Machine-learning estimates, not calculations

| crystal | case | functional | remark | (3-/-) defect level above the top of the valence band [eV] |
|---|---|---|---|---|
| baddeleyite-type HfO2 | Cd_Hf-B_Hf pair | ML-hybrid DFT (HSE06) | shallow levels aren't counted | 1.72 |